crystal; symmetry; case; method; remark; result
IrPd6Ge; Fm-3m; -; ML-DFT (r2SCAN); -; unscreened plasma frequency 3.83 eV
Sn3Pb on amorphous HfSiO4; -; -; ML-DFT (r2SCAN); "a learned potential made the glass; this method failed a lab check"; Φm,eff 4.38 eV
CrAl3; I4/mmm; -; ML-DFT (r2SCAN); -; intrinsic resistivity at 300 K 17.6 μΩ-cm
Na5TaSe5; C2/m; Se_{i}; ML-r²SCAN with HSE06 band edges; further charges may be stable; donor level (+/0) above Ev 0.44 eV
Mg8Ta3V3Sn8; P-31c; -; ML-DFT (r2SCAN); -; unscreened plasma frequency 2.05 eV
Nb3Ni on top of amorphous ZrO2; -; -; ML-DFT (r2SCAN); "a learned potential made the glass; this method failed a lab check"; Φm,eff 3.95 eV
amorphous Hf46Al37Sr17 oxide; -; -; ML-r²SCAN with HSE06's shift; "a learned potential made the glass; this method failed a lab check"; estimated Tauc gap 5.69 eV
Zr10CuHgRh; P4212; -; ML-DFT (r2SCAN); -; shear modulus μ 38.8 GPa
crystalline Ta3V on top of amorphous HfSiO4, with 4.5 interfacial O atoms per nm²; -; -; ML-DFT (r2SCAN); a learned potential made the glass; unrelaxed Wad 1.71 J m⁻²
CdAl2SiP4; Cm; -; ML-DD-r²SCANH; -; estimated band gap 2.19 eV
Nb-Ti-Ta-O glass (cation ratio Nb:Ti:Ta = 38:37:25); -; -; ML-r²SCAN+rVV10; a learned potential made the glass; ΔE_form -3.04 eV atom⁻¹
crystalline HfAlC2 on top of amorphous HfO2; -; -; ML-DFT (r2SCAN); a learned potential made the glass; unrelaxed Wad 3.27 J m⁻²